- BN (space group P6_3/mmc), Si_B defect: ML-r2SCAN meta-GGA (remark: further charges may be stable) (0/-) charge transition level above the VBM 3.45 eV